Compound; Theory; Remark; Work of separation [J/m²]
FeF₂(110) (P4₂/mnm)/SrZrN₂(101̄4) (R3̄m); ML-r²SCAN+rVV10; this method failed a lab check; 1.36
Ta₅N₆(0001) (P6₃/mcm)/LiPb(011̄2) (R3̄m), fit 2; ML-r²SCAN+rVV10; this method failed a lab check; 1.85
TbMg(100) (Pm3̄m)/Ga₂AsP(001) (P4̄m2) [zincblende (100)]; ML-r²SCAN+rVV10; this method failed a lab check; 2.97
Ti(101̄0) (P6₃/mmc)/Cu₃Sn(001) (Pmmn); ML-r²SCAN+rVV10; this method failed a lab check; 3.49
Nb₄O₅(201) (P4₂/nmc)/Bi₂O₂Te(103) (I4/mmm); ML-r²SCAN+rVV10; this method failed a lab check; 1.88
Ca₂Al₂O₅(010) (Ima2)/AlInAs₂(100) (P4̄m2) [zincblende (110)], fit 2; ML-r²SCAN+rVV10; this method failed a lab check; 1.75
Fm-3m YSb(100) on Fd-3m ZnGa2O4(100); ML-r²SCAN+rVV10; this method failed a lab check; 1.78
Pnma Ni2Si(101) on P4mm BaTiO3(110); ML-r²SCAN+rVV10; this method failed a lab check; 1.41
Fm-3m Pt(110) on I4/mmm MoSi2(001); ML-r²SCAN+rVV10; this method failed a lab check; 5.10
LuNbO₄(010) (C2/c)/ZrGeO₄(001) (I4₁/a); ML-r²SCAN+rVV10; this method failed a lab check; 2.20
Cu₃TaSe₄(110) (P4̄3m)/Sn(110) (I4₁/amd); ML-r²SCAN+rVV10; this method failed a lab check; 0.78
IrO₂(110) (P4₂/mnm)/InSe(0001) (R3m); ML-r²SCAN+rVV10; this method failed a lab check; 0.50
TiSi₂(111) (Fddd)/KLaO₂(0001) (R3̄m); ML-r²SCAN+rVV10; this method failed a lab check; 0.36
Na₂O(110) (Fm3̄m)/La₂O₂Se(011̄1) (P3̄m1); ML-r²SCAN+rVV10; this method failed a lab check; 0.79
Ba₂In₂O₅(100) (Ima2)/Cs₂O(101̄4) (R3̄m); ML-r²SCAN+rVV10; this method failed a lab check; 1.39
PtF₄(010) (Fdd2)/KMgF₃(100) (Pm3̄m); ML-r²SCAN+rVV10; this method failed a lab check; 0.45
Sb(0001) (R3̄m)/GaSb(100) (F4̄3m); ML-r²SCAN+rVV10; this method failed a lab check; 0.54
Al(111) (Fm3̄m)/Zr(101̄1) (P6₃/mmc); ML-r²SCAN+rVV10; this method failed a lab check; 3.40
VNi₃(101) (I4/mmm)/LaCu₂(0001) (P6/mmm); ML-r²SCAN+rVV10; this method failed a lab check; 4.16
Bi₂GeO₅(100) (Cmc2₁)/ZrS₃(001) (P2₁/m); ML-r²SCAN+rVV10; this method failed a lab check; 0.28
I4/mcm Ta2B(101) on Fd-3m MgSc2S4(100); ML-r²SCAN+rVV10; this method failed a lab check; 2.18
PbTe(111) (Fm3̄m)/CaS(100) (Fm3̄m); ML-r²SCAN+rVV10; this method failed a lab check; 0.39
HfIr₃(110) (Pm3̄m)/MnPt(001) (P4/mmm), fit 2; ML-r²SCAN+rVV10; this method failed a lab check; 5.13
Zr₃Si(110) (P4₂/n)/Xe(111) (Fm3̄m); ML-r²SCAN+rVV10; this method failed a lab check; 0.30
CaS(100) (Fm3̄m)/RuSb₂(101) (Pnnm); ML-r²SCAN+rVV10; this method failed a lab check; 0.64
ScPd₃(110) (Pm3̄m)/BeTe(110) (F4̄3m); ML-r²SCAN+rVV10; this method failed a lab check; 1.97
Rb₂S(111) (Fm3̄m)/MgSe₂(100) (Pa3̄); ML-r²SCAN+rVV10; this method failed a lab check; 0.25
In(110) (I4/mmm)/CaTi₂S₄(001) (Cmcm); ML-r²SCAN+rVV10; this method failed a lab check; 0.76
Si₃Ge(112) (P4̄m2) [diamond structure (110)]/ZrSiO₄(100) (I4₁/amd); ML-r²SCAN+rVV10; this method failed a lab check; 1.21
Pa-3 PdSb2(111) on R-3m KTbS2(10-14); ML-r²SCAN+rVV10; this method failed a lab check; 0.82
Fm-3m NaCl(100) on Fm-3m TiC(100); ML-r²SCAN+rVV10; this method failed a lab check; 0.37
OsSb₂(010) (Pnnm)/ScVO₄(001) (P2₁/c); ML-r²SCAN+rVV10; this method failed a lab check; 0.48